Task: estimate the ML-r2SCAN meta-GGA result for the CoIn2/GaN(0001) contact.
Answer: interfacial energy σ 1.32 J m⁻²

Q: What does ML-r2SCAN meta-GGA give for the Ni3Ge/CdZnTe2(001) contact?
A: The interfacial energy σ is 1.18 J m⁻².

Task: estimate the ML-r2SCAN meta-GGA result for the NbAu2/4H-SiC(0001) contact.
Answer: interfacial energy σ 1.75 J m⁻²

Q: What does ML-r2SCAN meta-GGA give for the NbAu2/CdZnTe2(001) contact?
A: The interfacial energy σ is 1.04 J m⁻².